Machine-learning estimates, not calculations

Within surrogate r2SCAN+rVV10, Im-3m Ta(110) on R-3m KNdTe2(10-11) (remark: this method failed a lab check: work of separation) is found to have a work of separation of 1.15 J/m2. Within surrogate r2SCAN+rVV10, Pnnm PtGe2(110) on Fm-3m LiH(100) (remark: this method failed a lab check: work of separation) is found to have a work of separation of 0.43 J/m2. a Ba(110) coating on YF3(010) was studied in surrogate r2SCAN+rVV10 (remark: this method failed a lab check: a work of adhesion's change between two substrates), where its work of separation equals 0.51 J/m2. PrMg2(100) on a δ-NbN(100) substrate was studied in surrogate r2SCAN+rVV10, where its work of separation equals 2.2 J/m2. Within surrogate r2SCAN+rVV10, trigonal SiO2(10-10) on a ZrS2(0001) substrate is found to have a work of separation of 1.05 J/m2. WN(10-12) on a LaSb(100) substrate was studied in surrogate r2SCAN+rVV10, where its work of separation equals 2.32 J/m2. Within surrogate r2SCAN+rVV10, P-3m1 Pr2O3(0001) on F-43m SiC(111)A is found to have a work of separation of 2.41 J/m2. Within surrogate r2SCAN+rVV10, NdTe(100) on a CuInO2(01-12) substrate (remark: this method failed a lab check: work of separation) is found to have a work of separation of 1.53 J/m2. Ni3S2(21-31) on a Cr(110) substrate was studied in surrogate r2SCAN+rVV10, where its work of separation equals 3.22 J/m2. Within surrogate r2SCAN+rVV10, Cmmm Nb5B6(010) on Fm-3m NaBr(100) (remark: this method failed a lab check: work of separation) is found to have a work of separation of 0.63 J/m2. VRh3(100) on a MgSiAs2(001) substrate was studied in surrogate r2SCAN+rVV10 (remark: this method failed a lab check: work of separation), where its work of separation equals 3.26 J/m2. Fm-3m PbTe(111) on Immm CsS(010) was studied in surrogate r2SCAN+rVV10, where its work of separation equals 0.31 J/m2. P63/mmc Pt2Si3(0001) on I41md TaAs(001) was studied in surrogate r2SCAN+rVV10, where its work of separation equals 4.05 J/m2. Within surrogate r2SCAN+rVV10, Ni(111) on an In(001) substrate is found to have a work of separation of 2.47 J/m2. Within surrogate r2SCAN+rVV10, Rh(001) on Cu2O(111) (cuprite structure) (remark: this method failed a lab check: a work of adhesion's change between two substrates) is found to have a work of separation of 2.62 J/m2. Au(100) on a ZnTe(110) substrate was studied in surrogate r2SCAN+rVV10 (remark: this method failed a lab check: work of separation), where its work of separation equals 1.08 J/m2. Pa-3 PtP2(110) on Pnma Sb2Se3(101) was studied in surrogate r2SCAN+rVV10, where its work of separation equals 0.85 J/m2. Within surrogate r2SCAN+rVV10, V3B4(001) on a SrS2(112) substrate (remark: this method failed a lab check: work of separation) is found to have a work of separation of 3.06 J/m2. Ba2Nb5O9(001) on a SrCaSi(001) substrate was studied in surrogate r2SCAN+rVV10 (remark: this method failed a lab check: work of separation), where its work of separation equals 1.61 J/m2. Within surrogate r2SCAN+rVV10, CoSn2(101) on a HfRu(100) substrate is found to have a work of separation of 3.51 J/m2. Within surrogate r2SCAN+rVV10, ZrH2(101) on a Ti2GaN(0001) substrate is found to have a work of separation of 3.28 J/m2. Within surrogate r2SCAN+rVV10, CuAu3(110) on a LuRh2(100) substrate is found to have a work of separation of 3.67 J/m2. CdAs2(100) on a Te2O5(100) substrate was studied in surrogate r2SCAN+rVV10, where its work of separation equals 1.83 J/m2. Ir3Si4(100) on a RbSmO2(10-14) substrate was studied in surrogate r2SCAN+rVV10 (remark: this method failed a lab check: work of separation), where its work of separation equals 1.23 J/m2. Ti3AlN(110) on a ZrOS(110) substrate was studied in surrogate r2SCAN+rVV10 (remark: this method failed a lab check: work of separation), where its work of separation equals 2.87 J/m2. Within surrogate r2SCAN+rVV10, I-4 Zr3Te(100) on I4/mcm AgAuF4(100) (remark: this method failed a lab check: work of separation) is found to have a work of separation of 5.83 J/m2. Within surrogate r2SCAN+rVV10, Pd4Se(100) on a Hf2S(0001) substrate is found to have a work of separation of 4.96 J/m2. Within surrogate r2SCAN+rVV10, ZrSi2(001) on an Os(0001) substrate is found to have a work of separation of 4.13 J/m2. MgPSe3(0001) on a PbO(100) substrate was studied in surrogate r2SCAN+rVV10, where its work of separation equals 0.22 J/m2. Sr2NBr(10-14) on a Mg2Si(111) substrate was studied in surrogate r2SCAN+rVV10, where its work of separation equals 0.94 J/m2. Within surrogate r2SCAN+rVV10, P21/m MoTe2(001) on R-3c GaF3(11-20) (remark: this method failed a lab check: work of separation) is found to have a work of separation of 0.25 J/m2. Within surrogate r2SCAN+rVV10, MgB2(10-11) on a SrNb4O6(001) substrate is found to have a work of separation of 1.17 J/m2.